Surrogate-model predictions

Q: What does ML-estimated r²SCAN+rVV10 give for Fd-3m SrPd2(100) on I-42m Cu2CdSiTe4(001) (remark: this method failed a lab check: work of separation)?
A: The work of separation (WoS) is 1.38 J/m².

Task: estimate the ML-estimated r²SCAN+rVV10 result for cubic ZrMo₂ (111)/pyrite-type PdSb₂ (100).
Answer: work of separation (WoS) 3.33 J/m²

Q: What does ML-estimated r²SCAN+rVV10 give for P63/mcm Y5Si3(10-10) on P63/mmc MoTe2(0001) (remark: this method failed a lab check: work of separation)?
A: The work of separation (WoS) is 1.23 J/m².

Task: estimate the ML-estimated r²SCAN+rVV10 result for full-Heusler Co₂FeSi (111)/monoclinic Ni₃Sn₄ (001).
Answer: work of separation (WoS) 3.59 J/m²

Task: estimate the ML-estimated r²SCAN+rVV10 result for body-centered cubic V (110)/orthorhombic RuSb₂ (101) (remark: this method failed a lab check: work of separation).
Answer: work of separation (WoS) 3.6 J/m²

Task: estimate the ML-estimated r²SCAN+rVV10 result for hexagonal NiSb (0001)/cubic SrTl (111).
Answer: work of separation (WoS) 2.16 J/m²

Q: What does ML-estimated r²SCAN+rVV10 give for hexagonal PtSb (10-11)/rhombohedral KPrTe₂ (0001) (remark: this method failed a lab check: work of separation)?
A: The work of separation (WoS) is 0.48 J/m².

Task: estimate the ML-estimated r²SCAN+rVV10 result for P42/mnm SnO2(100) on F-43m ThNiSn(110).
Answer: work of separation (WoS) 2.73 J/m²

Task: estimate the ML-estimated r²SCAN+rVV10 result for Rh (001) on W₅Si₃ (101) (remark: this method has passed no lab check, and failed one on pairs that react).
Answer: interfacial cleavage energy 5.31 J/m²

Q: What does ML-estimated r²SCAN+rVV10 give for orthorhombic ScGe (010)/cubic Nb₃Ge (111)?
A: The work of separation (WoS) is 2.78 J/m².

Task: estimate the ML-estimated r²SCAN+rVV10 result for α-Ti₃AlC₂ (0001)/rhombohedral B₆As (0001) (remark: this method failed a lab check: work of separation).
Answer: work of separation (WoS) 5.45 J/m²

Q: What does ML-estimated r²SCAN+rVV10 give for trigonal Ag₂F (01-11)/hexagonal Ta₂AlC (0001)?
A: The work of separation (WoS) is 3.19 J/m².

Q: What does ML-estimated r²SCAN+rVV10 give for orthorhombic CoB (210)/hexagonal TlInS₂ (10-12) (remark: this method failed a lab check: work of separation)?
A: The work of separation (WoS) is 1.5 J/m².

Task: estimate the ML-estimated r²SCAN+rVV10 result for cubic GaAs (100)/cubic ZnAl₂O₄ (100).
Answer: work of separation (WoS) 2.22 J/m²

Q: What does ML-estimated r²SCAN+rVV10 give for β-CdUO₄ (010)/cubic perovskite RbCaF₃ (100)?
A: The work of separation (WoS) is 0.59 J/m².

Q: What does ML-estimated r²SCAN+rVV10 give for TiSi₂ (010) [Cmcm]/tetragonal Nb₄N₅ (001)?
A: The work of separation (WoS) is 2.79 J/m².